# A fitted model's guesses for real and hypothetical materials

[ML-r2SCAN+U+rVV10 shifted to the HSE06 gap] Ge2PtBr8 in C2/m: birefringence at 589 nm = 0.3
[ML-r2SCAN+rVV10 shifted to the HSE06 gap] SrSnSe2 in P4/nmm: birefringence at 589 nm = 1.1
[ML-r2SCAN+rVV10 shifted to the HSE06 gap] Se3H6Cl4SnN2O in P21/c: birefringence at 589 nm = 0.12
[ML-r2SCAN+rVV10 shifted to the HSE06 gap] FrCs2Na3I6 in I4/mmm: birefringence at 589 nm = 0.006
[ML-r2SCAN+U shifted to the HSE06 gap] Fe2Zr4O11 in P-1: birefringence at 589 nm = 0.09
[ML-r2SCAN+rVV10 shifted to the HSE06 gap] CsBBr4 in Cmcm: birefringence at 589 nm = 0.018
[ML-r2SCAN+rVV10 shifted to the HSE06 gap] C12H40As2Al3N8S8 in P-1: birefringence at 589 nm = 0.12
[ML-r2SCAN shifted to the HSE06 gap with spin–orbit coupling] AuNpO4 in Cmmm: birefringence at 589 nm = 0.8